Machine-learning estimates, not calculations

Calculations on tetragonal TiAlN2(110) [rock salt (100)]/cubic GaSb(110) with ML-r2SCAN+rVV10 (remark: this method failed a lab check: work of separation) yield a work of separation of 0.69 J/m². With ML-r2SCAN+rVV10, we obtain for P4/mbm Nb3B2(110) on Fm-3m CoSi2(110) a work of separation of 4.83 J/m². With ML-r2SCAN+rVV10, we obtain for cubic ErMg(111)/tetragonal Ir3Si(101) a work of separation of 4.38 J/m². Calculations on cubic LuRh2(100)/cubic MgAg(100) with ML-r2SCAN+rVV10 yield a work of separation of 2.88 J/m². With ML-r2SCAN+rVV10, we obtain for Cu(111) in contact with MnP-structured PdSi(111) (remark: this method has passed no lab check, and failed one on pairs that react) a work of separation of 2.66 J/m². Calculations on Fm-3m Au(100) on R-3m Ba3Nb2O8(0001) with ML-r2SCAN+rVV10 (remark: this method failed a lab check: work of separation) yield a work of separation of 0.44 J/m². With ML-r2SCAN+rVV10, we obtain for tetragonal ZnF2(100)/tetragonal ScVO4(110) a work of separation of 1.72 J/m². With ML-r2SCAN+rVV10, we obtain for orthorhombic ScGe(010)/monoclinic Ni3Sn4(100) a work of separation of 2.53 J/m². Calculations on cubic Cu3Au(110)/tetragonal MoSi2(101) with ML-r2SCAN+rVV10 yield a work of separation of 3.08 J/m². Calculations on tetragonal Y2BiO2(001)/orthorhombic CaZrO3(001) with ML-r2SCAN+rVV10 (remark: this method failed a lab check: work of separation) yield a work of separation of 1.38 J/m². Calculations on hexagonal TaS2(0001)/cubic DyH2(111) with ML-r2SCAN+rVV10 yield a work of separation of 1.91 J/m². With ML-r2SCAN+rVV10, we obtain for P63/mmc Ti(10-10) on I4/mmm Sr4P2O(001) (remark: this method failed a lab check: work of separation) a work of separation of 1.97 J/m². Calculations on Pm-3m ScPt(111) on P21/m Pt6Si5(001) with ML-r2SCAN+rVV10 yield a work of separation of 3.06 J/m². With ML-r2SCAN+rVV10, we obtain for cubic K(110)/orthorhombic CaH2(001) (remark: this method failed a lab check: work of separation) a work of separation of 0.39 J/m². With ML-r2SCAN+rVV10, we obtain for cubic Pd(110)/monoclinic Nb2Se3(10-1) a work of separation of 1.76 J/m². With ML-r2SCAN+rVV10, we obtain for hexagonal YCu5(0001)/cubic Ni(110) a work of separation of 3.97 J/m². With ML-r2SCAN+rVV10, we obtain for CuZn(110) in contact with delafossite-structured PtCoO2(11−20) (remark: this method has passed no lab check, and failed one on pairs that react) a work of separation of 2.35 J/m². Calculations on Fm-3m PrH2(111) on Immm RbO(011) with ML-r2SCAN+rVV10 (remark: this method failed a lab check: work of separation) yield a work of separation of 0.2 J/m². With ML-r2SCAN+rVV10, we obtain for rhombohedral SrCN2(01-12)/rhombohedral CdCN2(11-20) a work of separation of 0.98 J/m². Calculations on R-3m Ba3P2O8(0001) on I4122 CdAs2(110) with ML-r2SCAN+rVV10 yield a work of separation of 0.71 J/m². With ML-r2SCAN+rVV10, we obtain for P63/mmc Ta2GaC(0001) on P2/c GdTaO4(001) (remark: this method failed a lab check: work of separation) a work of separation of 2.1 J/m². With ML-r2SCAN+rVV10, we obtain for Ti(0001) on Hf-ended SrHfO3(101) (orthorhombic perovskite structure) (remark: this method failed a lab check: a work of adhesion's change between two substrates) a work of separation of 2.19 J/m². With ML-r2SCAN+rVV10, we obtain for Pm-3m ZrRh3(100) on P42/mnm MgF2(110) (remark: this method failed a lab check: work of separation) a work of separation of 0.9 J/m². With ML-r2SCAN+rVV10, we obtain for cubic ZnTe(111)B/orthorhombic CsS(010) a work of separation of 0.38 J/m². Calculations on tetragonal NbTe4(100)/orthorhombic AuSn4(110) with ML-r2SCAN+rVV10 yield a work of separation of 0.62 J/m². Calculations on orthorhombic TaNi3(001)/GaSe(0001) (P-6m2) with ML-r2SCAN+rVV10 (remark: this method failed a lab check: work of separation) yield a work of separation of 1.04 J/m². Calculations on cubic YbHg(111)/cubic TiW(110) [bcc (110)] with ML-r2SCAN+rVV10 yield a work of separation of 2.44 J/m². Calculations on cubic NbN(100)/hexagonal Ti2GaN(10-11) with ML-r2SCAN+rVV10 yield a work of separation of 2.1 J/m². Calculations on trigonal Ta2N(10-10)/tetragonal ZrSiSe(001) with ML-r2SCAN+rVV10 yield a work of separation of 2.36 J/m². With ML-r2SCAN+rVV10, we obtain for cubic Cs2TeBr6(100)/orthorhombic CaTiO3(010) a work of separation of 0.24 J/m². With ML-r2SCAN+rVV10, we obtain for monoclinic Ni3Sn4(100)/rhombohedral HgIn(01-12) a work of separation of 2.05 J/m². Calculations on tetragonal Pa(101)/monoclinic HfO2(10-1) with ML-r2SCAN+rVV10 (remark: this method failed a lab check: work of separation) yield a work of separation of 2.45 J/m².